| Crystal | Space group | Functional | Centroid of the phonon DOS [cm⁻¹] |
|---|---|---|---|
| K12Ta3Al8As9O48 | #157 | ML-r²SCAN | 390 |
| potassium scandium telluride (KScTe2) | #140 | ML-r2SCAN+rVV10 | 119 |
| CsBaUO4 | I4mm | ML-r²SCAN | 226 |
| SrSmPO5 | #152 | ML-r²SCAN | 413 |
| BaSe2 | C2/c | ML-r2SCAN+rVV10 | 107 |
| Sn3PS4F3 | #146 | ML-r²SCAN | 211 |
| Sc23MoSe24S24 | P1 | ML-r²SCAN | 193 |
| SbSe2 | #2 | ML-r²SCAN | 117 |
| PSeO4 | #14 | ML-r2SCAN+U+rVV10 | 478 |
| Ba7CaYb4As4C4 | #1 | ML-r2SCAN+rVV10 | 170 |
| lutetium hafnate | #12 | ML-r²SCAN | 331 |
| Bi3PSe3 | #11 | ML-r2SCAN+rVV10 | 112 |